Approximate values from a learned model for possibly hypothetical materials (not calculations)

With ML-DFT-HSE06, we obtain for non-crystalline Y2O3-doped MgO (3.6 mol% Y2O3) (remark: a learned potential made the glass) an estimated E_gap (incl. tail states) of 4.3 eV.
With ML-DFT-r2SCAN, we obtain for non-crystalline Sc2O3-doped SiO2 (8.7 mol% Sc2O3) (remark: a learned potential made the glass) an estimated E_gap (incl. tail states) of 4.6 eV.